Machine-learning estimates, not calculations

According to ML-estimated HSE06, a complex of F at a Sb site and a Ga_Sb substitution in zinc-blende GaSb has a binding energy (positive if they attract) (F_Sb(+2) + Ga_Sb(-2) → F_Sb–Ga_Sb(0)) of 0.93 eV.
According to surrogate HSE06, a nearest-neighbor pair of a K interstitial and P at a Si site in α-quartz SiO2 has a binding energy with the Fermi level at mid-gap of -1.16 eV.
At the surrogate HSE06 level, Lu on Hf's site next to Mg on Hf's site in monoclinic HfO2 shows a charge-conserving binding energy for Lu_Hf(-1) + Mg_Hf(-2) → Lu_Hf–Mg_Hf(-3) of -0.33 eV.
According to ML-estimated HSE06, In on the Zr sublattice as a nearest neighbour of Ag occupying one Zr site in monoclinic ZrO2 in P21/c has an energy released by the reaction Ag_Zr(-3) + In_Zr(-1) → Ag_Zr–In_Zr(-4) of -0.39 eV.
According to surrogate HSE06, the Br_O-Zn_Ge pair in quartz-type GeO2 has a binding energy (positive if they attract) (Br_O(+1) + Zn_Ge(-2) → Br_O–Zn_Ge(-1)) of 2.6 eV.
At the estimated HSE06 level, substitutional F on the P sublattice next to a S atom occupying a P site in zinc-blende InP shows an energy gain upon F_P(+2) + S_P(+1) → F_P–S_P(+3) of -0.4 eV.
According to surrogate HSE06, the 1NN complex of Mo occupying one Cd site with K occupying one Cd site in zinc-blende CdTe in F-43m has a neutral-state association energy of 1.1 eV.
According to surrogate HSE06, O on Ti's site next to interstitial Co in rutile TiO2 in P42/mnm has a complex binding energy for total charge +1 of 1.06 eV.
At the estimated HSE06 level, a vacant S site next to interstitial N in 2H-MoS2 in P63/mmc shows a binding energy (Fermi level at the valence band's top) of 1.78 eV.
At the ML-HSE06 level, the La_Zr-K_i complex in HfZrO4 in Pc (an ordered alloy) shows an association energy for La_Zr(-1) + K_i(+1) → La_Zr–K_i(0) of 0.29 eV.
At the estimated HSE06 level, substitutional Sr on the Zn sublattice paired with W replacing a Zn atom in crystalline InGaZnO4, with Ga and Zn ordered in rows shows a binding energy (positive if they attract) (Sr_Zn(0) + W_Zn(+1) → Sr_Zn–W_Zn(+1)) of 0.07 eV.
At the ML-predicted HSE06 level, As on C's site next to Ga on C's site in C in Fd-3m shows a binding energy (positive if they attract) (As_C(+1) + Ga_C(-1) → As_C–Ga_C(0)) of -0.26 eV.
According to ML-estimated HSE06, N on O's site next to interstitial Be in hexagonal La2O3 has a complex binding energy for total charge +6 of -0.79 eV.
According to ML-HSE06, a single Al atom replacing Mg and interstitial Cu on neighbouring sites in rock-salt MgO has a binding energy for Al_Mg(+1) + Cu_i(+1) → Al_Mg–Cu_i(+2) of -0.2 eV.
According to estimated HSE06, carbon on the oxygen site beside beryllium replacing an aluminum atom in α-Al2O3 in R-3c has an association energy for Be_Al(-1) + C_O(+6) → Be_Al–C_O(+5) of 4.5 eV.
According to estimated HSE06, C substituting for N paired with substitutional Sc on the Si sublattice in beta-Si3N4 in P63/m has a binding energy (positive if they attract) (C_N(+1) + Sc_Si(-1) → C_N–Sc_Si(0)) of 0.6 eV.